Machine-learning estimates, not calculations

## P-3m1 BaMg2As2(10-11) on F-43m CdSe(100)
estimated r2SCAN+rVV10 results
work of interfacial separation: 0.74 J m⁻²

## hexagonal Pt2B(10-10) with a cubic PdCu3(110) overlayer
estimated r2SCAN+rVV10 results
work of interfacial separation: 3.14 J m⁻²

## trigonal Se(10-10) with a tetragonal AlGaAs2(100) [zincblende (110)] overlayer
estimated r2SCAN+rVV10 results
work of interfacial separation: 0.55 J m⁻²

## tetragonal RuO2(110) with a cubic YIr2(111) overlayer
estimated r2SCAN+rVV10 results
work of interfacial separation: 3.76 J m⁻²

## monoclinic LaTaO4(001) with a tetragonal Zr5Te4(100) overlayer
estimated r2SCAN+rVV10 results
remark: this method failed a lab check: work of separation
work of interfacial separation: 0.5 J m⁻²

## tetragonal V3B2(100) with a cubic ZrRu(110) overlayer
estimated r2SCAN+rVV10 results
work of interfacial separation: 4.71 J m⁻²

## Cmcm CaAg(010) on R32 Ni3S2(01-12)
estimated r2SCAN+rVV10 results
work of interfacial separation: 2.18 J m⁻²

## cubic ZrC(100) with a hexagonal Nb3Te4(10-10) overlayer
estimated r2SCAN+rVV10 results
work of interfacial separation: 1.51 J m⁻²

## orthorhombic NbB(001) with an orthorhombic Cu3Al(021) overlayer
estimated r2SCAN+rVV10 results
work of interfacial separation: 4.03 J m⁻²

## tetragonal Sr4P2O(001) with a trigonal Ge2As2Te5(0001) overlayer
estimated r2SCAN+rVV10 results
work of interfacial separation: 0.62 J m⁻²

## Fd-3m Bi2Ir2O7(100) on C2/c Cu6Sn5(001)
estimated r2SCAN+rVV10 results
work of interfacial separation: 1.55 J m⁻²

## Mg(0001) on TiSi2(001) (C54 structure)
estimated r2SCAN+rVV10 results
remark: this method has passed no lab check, and failed one on pairs that react
work of separation (WoS): 1.69 J m⁻²